LiScO2 (R-3m), at a temperature of 300 K by ML-DFT (r2SCAN) => isotopically pure lattice thermal conductivity 6.1 W/(m K)
Ba2SiSe4 (P2_1), temperature: 300 by ML-r²SCAN+rVV10 => mean lattice thermal conductivity with one isotope of each element at 300 K by the Boltzmann equation in r2SCAN 0.57 W/(m K)
Sr3BiP (P2_1/c), temperature: 300 by ML-r²SCAN+rVV10 => mean lattice thermal conductivity with one isotope of each element at 300 K by the Boltzmann equation in r2SCAN 0.92 W/(m K)
C19H17Cl2PPd (Cmce), at a temperature of 300 K by ML-r²SCAN+rVV10 => isotopically pure lattice thermal conductivity 1.20 W/(m K)
LiV4O10 (P-1), at a temperature of 300 K by ML-r²SCAN+U => isotopically pure lattice thermal conductivity 3.3 W/(m K)
NaSrAsO4 (Fm-3) by ML-DFT (r2SCAN) => mean lattice thermal conductivity with one isotope of each element at 300 K by the Boltzmann equation in r2SCAN 1.96 W/(m K)
MgAs2O6 (P-31m), at a temperature of 300 K by ML-DFT (r2SCAN) => isotopically pure lattice thermal conductivity 19.6 W/(m K)
BeFePtO4 (Imma), at 300 K by ML-r²SCAN+U => isotopically pure lattice thermal conductivity 19.5 W/(m K)